Machine-learning estimates, not calculations

WB2 (0001) covered by Pd3Te2 (110) by estimated r2SCAN+rVV10 => work of separation W_sep 3.85 J/m²
I4/mmm Pt2Si(100) on P-6m2 TaN(10-11) by estimated r2SCAN+rVV10 => work of separation W_sep 4.07 J/m²
YAg (111) covered by Al (100) by estimated r2SCAN+rVV10 => work of separation W_sep 2.27 J/m²
cubic GeTe (111) covered by Ti3Se4 (11-20) by estimated r2SCAN+rVV10 (remark: this method failed a lab check: work of separation) => work of separation W_sep 0.44 J/m²